{"compound": "orthorhombic Mg₂NiO₄", "space_group": "Cmmm", "system": "Cl_{O}", "method": "ML-DD-RSH-CAM", "remark": "further charges may be stable", "transition level above valence band (+1/0) [eV]": 2.1}
{"compound": "NiZrTeO6", "space_group": "P-31c", "method": "ML-r2SCAN+U", "remark": "without LO-TO splitting", "top optical phonon [cm⁻¹]": 720}
{"compound": "amorphous In13Se66Te21", "method": "ML-r2SCAN+rVV10", "remark": "a learned potential made the glass", "formation energy [eV/atom]": -0.1}
{"compound": "tetragonal MgPt₆Sn", "space_group": "P4/mmm", "system": "(101) surface", "method": "ML-DFT (r2SCAN)", "work function [eV]": 4.7}